According to ML-HSE06+SOC, the junction between AlAs0.3125P0.6875 and GaAs, coherently strained to (110)-oriented GaAs (remark: this method failed a lab check) has an electron barrier from AlAs0.3125P0.6875 into GaAs of 0.12 eV.
According to ML-HSE06+SOC, the junction between Hg0.3125Zn0.6875S0.1875Se0.8125 and CdS0.9375Te0.0625, coherently strained to (110)-oriented InP (remark: this method failed a lab check) has an electron barrier from Hg0.3125Zn0.6875S0.1875Se0.8125 into CdS0.9375Te0.0625 of 0.19 eV.
At the ML-HSE06+SOC level, the junction between In0.625Al0.25Ga0.125As and AlP, coherently strained to (001)-oriented AlP0.8125Sb0.1875 (remark: this method failed a lab check) shows an electron barrier from In0.625Al0.25Ga0.125As into AlP of -0.12 eV.
At the ML-HSE06+SOC level, the junction between AlAs0.5625P0.4375 and InAs0.375P0.625, coherently strained to (001)-oriented InP (remark: this method failed a lab check) shows an electron barrier from AlAs0.5625P0.4375 into InAs0.375P0.625 of -0.30 eV.
According to ML-HSE06+SOC, the junction between In0.625Al0.0625Ga0.3125As and InSb, coherently strained to (001)-oriented GaAs0.8125Sb0.1875 (remark: this method failed a lab check) has an electron barrier from In0.625Al0.0625Ga0.3125As into InSb of 0.21 eV.
According to ML-HSE06+SOC, the junction between In0.5Ga0.5As and Al0.8125Ga0.1875As, coherently strained to (110)-oriented InP (remark: this method failed a lab check) has an electron barrier from In0.5Ga0.5As into Al0.8125Ga0.1875As of 0.73 eV.
According to ML-HSE06+SOC, the junction between In0.4375Al0.5625As0.4375P0.5625 and AlAs0.875P0.125, coherently strained to (001)-oriented GaAs (remark: this method failed a lab check) has an electron barrier from In0.4375Al0.5625As0.4375P0.5625 into AlAs0.875P0.125 of -0.12 eV.
According to ML-HSE06+SOC, the junction between In0.1875Al0.375Ga0.4375As and In0.8125Al0.0625Ga0.125As, coherently strained to (001)-oriented GaAs (remark: this method failed a lab check) has an electron barrier from In0.1875Al0.375Ga0.4375As into In0.8125Al0.0625Ga0.125As of -0.68 eV.
At the ML-HSE06+SOC level, the junction between Al0.875Ga0.125As0.0625Sb0.9375 and In0.875Al0.125As0.875P0.125, coherently strained to (001)-oriented GaSb (remark: this method failed a lab check) shows an electron barrier from Al0.875Ga0.125As0.0625Sb0.9375 into In0.875Al0.125As0.875P0.125 of -1.18 eV.
At the ML-HSE06+SOC level, the junction between AlSb and In0.3125Ga0.6875As0.125P0.875, coherently strained to (001)-oriented GaAs0.75Sb0.25 (remark: this method failed a lab check) shows an electron barrier from AlSb into In0.3125Ga0.6875As0.125P0.875 of -0.09 eV.
According to ML-HSE06+SOC, the junction between GaAs0.875Sb0.125 and Si, coherently strained to (001)-oriented GaAs (remark: this method failed a lab check) has an electron barrier from GaAs0.875Sb0.125 into Si of -0.58 eV.
According to ML-HSE06+SOC, the junction between In0.0625Al0.9375As0.3125Sb0.6875 and Al0.1875Ga0.8125As0.625P0.375, coherently strained to (001)-oriented InP (remark: this method failed a lab check) has an electron barrier from In0.0625Al0.9375As0.3125Sb0.6875 into Al0.1875Ga0.8125As0.625P0.375 of -0.36 eV.
At the ML-HSE06+SOC level, Al0.625Ga0.375As0.5P0.5/InAs0.25P0.75 on GaAs(001) (remark: this method failed a lab check) shows an electron barrier from Al0.625Ga0.375As0.5P0.5 into InAs0.25P0.75 of -0.36 eV.
According to ML-HSE06+SOC, In0.6875Al0.3125P/In0.125Al0.4375Ga0.4375As on GaSb(001) (remark: this method failed a lab check) has an electron barrier from In0.6875Al0.3125P into In0.125Al0.4375Ga0.4375As of -0.18 eV.
According to ML-HSE06+SOC, In0.875Ga0.125As/In0.6875Al0.3125As on In0.25Ga0.75As(001) (remark: this method failed a lab check) has an electron barrier from In0.875Ga0.125As into In0.6875Al0.3125As of 0.44 eV.
According to ML-HSE06+SOC, the junction between In0.1875Al0.125Ga0.6875As and GaAs0.5625P0.4375, coherently strained to (001)-oriented GaAs (remark: this method failed a lab check) has an electron barrier from In0.1875Al0.125Ga0.6875As into GaAs0.5625P0.4375 of 0.32 eV.